Note: every value here is a machine-learned estimate of the named method's result; none was calculated or measured. Some random noise has been added.

With the ML-estimated HSE06 functional, the association energy (neutral defects, positive means attraction) for a Be substitutional neighboring a vanadium substitutional in diamond (carbon) works out to about 6.2 eV.
In ML-estimated HSE06, the binding energy of the complex for neutral defects (positive means attraction) associated with the La_Hf–Li_i center in monoclinic HfO2 (P21/c) is 5.26 eV.
[ML-estimated HSE06] The pair binding energy (energy of the isolated neutral defects minus that of the neutral pair) for one Be atom in place of a host W atom paired with substitutional C on the S site at nearest-neighbour distance in single-layer WS<sub>2</sub> is 1.78 eV.
For a system consisting of Sb on Se's site next to interstitial Zn in 2H-WSe2 (P63/mmc), the ML-estimated HSE06 E$_{b}$ (positive if bound) for neutral pair from neutral constituents is 1.6 eV.
Property: binding energy Eb for neutral defects (isolated defects minus complex); system: the beryllium-hafnium pair (Be_Zn–Hf_Ga) in InGaZnO4 (P2/m, monoclinic, atomically ordered alloy); ML-estimated HSE06 value: 0.6 eV.
What does ML-estimated HSE06 give for the pair binding energy (neutral pair from neutral constituents, positive means attraction) of the P–Si complex (P_O–Si_O) in monoclinic hafnium dioxide? 1.1 eV.
According to ML-estimated HSE06, the pair binding energy for neutral pair from neutral constituents (isolated defects minus complex) for gallium-site magnesium paired with the hafnium interstitial in monoclinic gallium oxide equals 5.5 eV.
According to ML-estimated HSE06, the binding energy (positive if they attract) (between neutral defects) for the As–In complex (As_N–In_Ga) in GaN equals about 0.1 eV.
We consider the Ta_i-C_As complex in CuAu-I ordered InGaAs2 (P-4m2, ordered alloy structure), for which the ML-estimated HSE06 binding energy Eb (neutral pair from neutral constituents, energy released on pairing) is 2.0 eV.
